{"compound": "Sc2MoO6", "space_group": "P21/c", "method": "ML-r²SCAN", "hole mass [m_e]": 4.1}